Estimated by a model fitted to DFT

* ThSe(100) [Fm-3m] on top of Ti(10-10) [P63/mmc]: ML-r2SCAN+rVV10 work of separation (WoS) 2.37 J/m²
* Nd2O2Se(01-11) [P-3m1] on top of RbDyS2(10-11) [R-3m]: ML-r2SCAN+rVV10 work of separation (WoS) 0.88 J/m²
* IrGe(011) [Pnma] on top of Ni2Si(100) [Pnma]: ML-r2SCAN+rVV10 work of separation (WoS) 3.1 J/m²
* Co(10-10) [P63/mmc] on top of Cu2ZnSnS4(001) [I-4]: ML-r2SCAN+rVV10 (remark: this method failed a lab check: work of separation) work of separation (WoS) 2.12 J/m²
* Hf3AlN(010) [Cmcm] on top of CuAu(001) [P4/mmm]: ML-r2SCAN+rVV10 work of separation (WoS) 4.45 J/m²
* Zr3AlN(001) [Cmcm] on top of ZrRh3(110) [Pm-3m]: ML-r2SCAN+rVV10 work of separation (WoS) 4.66 J/m²
* Fm-3m LaS(100) on Pm-3m BaSnO3(100): ML-r2SCAN+rVV10 (remark: this method failed a lab check: work of separation) work of separation (WoS) 2.74 J/m²
* Rh(001) bonded to Al-terminated AlB2(0001) (aluminium diboride structure): ML-r2SCAN+rVV10 (remark: this method has passed no lab check, and failed one on pairs that react) interfacial cleavage energy 5.87 J/m²
* ScPt3(111) [Pm-3m] on top of YPt2(111) [Fd-3m]: ML-r2SCAN+rVV10 work of separation (WoS) 3.87 J/m²
* R-3m Bi(0001) on Pm-3m LaMg(110): ML-r2SCAN+rVV10 work of separation (WoS) 1.22 J/m²
* AuZn(100) [Pm-3m] on top of SrNb4O6(001) [P4/mmm]: ML-r2SCAN+rVV10 work of separation (WoS) 1.37 J/m²
* AlInAs2(100) [P-4m2] [zincblende (110)] on top of As2Te3(001) [C2/m]: ML-r2SCAN+rVV10 work of separation (WoS) 0.47 J/m²
* TiIr3(110) [Pm-3m] on top of LaAlO3(0001) [R-3c]: ML-r2SCAN+rVV10 (remark: this method failed a lab check: work of separation) work of separation (WoS) 1.65 J/m²
* PtSb(10-11) [P63/mmc] on top of Nb(110) [Im-3m]: ML-r2SCAN+rVV10 work of separation (WoS) 3.34 J/m²
* Mo(111) [Im-3m] on top of GaSe(0001) [P-6m2]: ML-r2SCAN+rVV10 (remark: this method failed a lab check: work of separation) work of separation (WoS) 1.24 J/m²
* P21/m Ir4Si5(001) on Pn-3m Cu2O(111): ML-r2SCAN+rVV10 (remark: this method failed a lab check: work of separation) work of separation (WoS) 2.63 J/m²
* CoPt(001) [P4/mmm] on top of PbZrO3(011) [Pbam]: ML-r2SCAN+rVV10 (remark: this method failed a lab check: work of separation) work of separation (WoS) 1.57 J/m²
* Ni3Si(100) [Pm-3m] on top of ScTaO4(010) [P2/c]: ML-r2SCAN+rVV10 (remark: this method failed a lab check: work of separation) work of separation (WoS) 1.63 J/m²
* W(110) bonded to MoSi2(110) (molybdenum disilicide structure): ML-r2SCAN+rVV10 (remark: this method has passed no lab check, and failed one on pairs that react) interfacial cleavage energy 5.04 J/m²
* Pm-3m MgAu(100) on Fm-3m NdS(100): ML-r2SCAN+rVV10 work of separation (WoS) 1.29 J/m²
* Er(10-11) [P63/mmc] on top of KLaTe2(10-14) [R-3m]: ML-r2SCAN+rVV10 (remark: this method failed a lab check: work of separation) work of separation (WoS) 1.09 J/m²
* Au(111) bonded to Al-terminated Ta2AlC(0001) (211 MAX structure): ML-r2SCAN+rVV10 (remark: this method has passed no lab check, and failed one on pairs that react) interfacial cleavage energy 3.28 J/m²
* ScRh3(100) [Pm-3m] on top of B6O(10-11) [R-3m]: ML-r2SCAN+rVV10 (remark: this method failed a lab check: work of separation) work of separation (WoS) 4.06 J/m²
* TiN(100) [Fm-3m] on top of TaRuSb(110) [F-43m]: ML-r2SCAN+rVV10 (remark: this method failed a lab check: work of separation) work of separation (WoS) 1.84 J/m²